{"compound": "Cs2MgSb2", "space_group": "Cmcm", "method": "ML-r²SCAN and r²SCAN+rVV10", "electronic dielectric constant": 7.09}